Actually the ML-estimated thermal expansion coefficient α of Hf(WS4)2 (No. 198) is 7.9 10⁻⁶/K.
Actually the ML-estimated thermal expansion coefficient α of NiTi0.4Ge0.6S3 is 18 10⁻⁶/K.